According to ML-r²SCAN+U and HSE06, Li₂CdSiO₄ (Pmn2₁) has an electronic permittivity of 2.94.